Machine-learning estimates, not calculations

Within surrogate r2SCAN+rVV10, LaGaO<sub>3</sub>(100) (Pnma) on a SrTa<sub>2</sub>O<sub>6</sub>(001) (Pnma) substrate is found to have a work of separation of 1.68 J/m².

Within surrogate r2SCAN+rVV10, Pt<sub>3</sub>Si(10-1) (C2/m) on a Ni<sub>3</sub>Si(110) (Pm-3m) substrate is found to have a work of separation of 3.86 J/m².

Within surrogate r2SCAN+rVV10, GdSb(100) (Fm-3m) on a LaZn(111) (Pm-3m) substrate is found to have a work of separation of 1.86 J/m².

P6/mmm YSi2(10-11) on 4H SiC(11-20) was studied in surrogate r2SCAN+rVV10 (remark: this method failed a lab check: work of separation), where its work of separation equals 2.04 J/m².

CuSe<sub>2</sub>(101) (Pnnm) on a Ti<sub>3</sub>AlC(110) (Pm-3m) substrate was studied in surrogate r2SCAN+rVV10, where its work of separation equals 4.41 J/m².

Re(10-10) (P6<sub>3</sub>/mmc) on a MoB<sub>2</sub>(10-11) (R-3m) substrate was studied in surrogate r2SCAN+rVV10, where its work of separation equals 5.37 J/m².

Ag(100) (Fm-3m) on an Ag<sub>3</sub>Sn(001) (Pmmn) substrate was studied in surrogate r2SCAN+rVV10, where its work of separation equals 1.94 J/m².

Pnma Co2Si(001) on Pnma Ca2Ge(100) was studied in surrogate r2SCAN+rVV10 (remark: this method failed a lab check: work of separation), where its work of separation equals 1.6 J/m².

Within surrogate r2SCAN+rVV10, Sc<sub>2</sub>C(10-10) (P-3m1) on a NdTe(100) (Fm-3m) substrate is found to have a work of separation of 1.26 J/m².

Within surrogate r2SCAN+rVV10, ZrTe(10-10) (P-6m2) on an YSi<sub>2</sub>(001) (I4<sub>1</sub>/amd) substrate is found to have a work of separation of 0.96 J/m².

Ag(100) (Fm-3m) on a Pd<sub>20</sub>Te<sub>7</sub>(01-12) (R-3) substrate was studied in surrogate r2SCAN+rVV10, where its work of separation equals 2.12 J/m².

Within surrogate r2SCAN+rVV10, V<sub>3</sub>Si(110) (Pm-3n) on a Mo(110) (Im-3m) substrate is found to have a work of separation of 5.21 J/m².

Within surrogate r2SCAN+rVV10, NbN(10-10) (P-6m2) on an InAs(110) (F-43m) substrate (remark: this method failed a lab check: work of separation) is found to have a work of separation of 0.69 J/m².

Within surrogate r2SCAN+rVV10, Cu<sub>15</sub>Si<sub>4</sub>(100) (I-43d) on a BAs(100) (F-43m) substrate (remark: this method failed a lab check: work of separation) is found to have a work of separation of 2.1 J/m².

Within surrogate r2SCAN+rVV10, SmRh(110) (Pm-3m) on a FeSe<sub>2</sub>(001) (Pnnm) substrate (remark: this method failed a lab check: work of separation) is found to have a work of separation of 2.22 J/m².

Ra(110) (Im-3m) on a ZnCN<sub>2</sub>(110) (I-42d) substrate was studied in surrogate r2SCAN+rVV10 (remark: this method failed a lab check: work of separation), where its work of separation equals 0.93 J/m².

Within surrogate r2SCAN+rVV10, P63/mmc Ti3AlC2(0001) on I-42d MgSiAs2(100) (remark: this method failed a lab check: work of separation) is found to have a work of separation of 3.47 J/m².

Within surrogate r2SCAN+rVV10, Pm-3m ScAl3(100) on Fm-3m LiH(100) (remark: this method failed a lab check: work of separation) is found to have a work of separation of 0.61 J/m².

Fd-3m TiW(111) [bcc (111)] on Fm-3m K2S(111) was studied in surrogate r2SCAN+rVV10 (remark: this method failed a lab check: work of separation), where its work of separation equals 0.8 J/m².

Within surrogate r2SCAN+rVV10, Fm-3m Ag(110) on P63/mmc K3As(0001) (remark: this method failed a lab check: work of separation) is found to have a work of separation of 0.84 J/m².

Within surrogate r2SCAN+rVV10, I-42d CuInSe2(110) on R-3m KBiS2(10-14) is found to have a work of separation of 0.49 J/m².

V<sub>3</sub>Ge(100) (Pm-3n) on a BaSb<sub>2</sub>O<sub>6</sub>(10-12) (P-31m) substrate was studied in surrogate r2SCAN+rVV10 (remark: this method failed a lab check: work of separation), where its work of separation equals 2.53 J/m².

YGe<sub>3</sub>(010) (Cmcm) on a Ca<sub>2</sub>Si(001) (Pnma) substrate was studied in surrogate r2SCAN+rVV10 (remark: this method failed a lab check: work of separation), where its work of separation equals 1.51 J/m².

CuS(0001) (P6<sub>3</sub>/mmc) on a Nb<sub>3</sub>B<sub>2</sub>(100) (P4/mbm) substrate was studied in surrogate r2SCAN+rVV10, where its work of separation equals 4.16 J/m².

Within surrogate r2SCAN+rVV10, Cs(100) (Im-3m) on a Cu<sub>3</sub>Au(100) (Pm-3m) substrate is found to have a work of separation of 1.1 J/m².

TbZn(100) (Pm-3m) on a V<sub>2</sub>C(110) (Pbcn) substrate was studied in surrogate r2SCAN+rVV10, where its work of separation equals 3.89 J/m².

Within surrogate r2SCAN+rVV10, Sn(100)/C-ended antiperovskite-type Ti<sub>3</sub>AlC(111) (remark: this method has passed no lab check, and failed one on pairs that react) is found to have a work of separation of 2.09 J/m².

Within surrogate r2SCAN+rVV10, Ti<sub>3</sub>Al(0001) (P6<sub>3</sub>/mmc) on an YPd<sub>3</sub>(111) (Pm-3m) substrate is found to have a work of separation of 3.92 J/m².

P-4m2 InGaAs2(112) [zincblende (110)] on Pnma LaYO3(100) was studied in surrogate r2SCAN+rVV10, where its work of separation equals 1.25 J/m².

Fm-3m PtIn2(111) on Fm-3m Na2O(111) was studied in surrogate r2SCAN+rVV10 (remark: this method failed a lab check: work of separation), where its work of separation equals 0.65 J/m².

I41/amd BaCu2O2(001) on I4/mcm SrS2(001) was studied in surrogate r2SCAN+rVV10, where its work of separation equals 1.28 J/m².

CsF(100) (Fm-3m) on a MgAl<sub>2</sub>O<sub>4</sub>(100) (Fd-3m) substrate was studied in surrogate r2SCAN+rVV10, where its work of separation equals 1.39 J/m².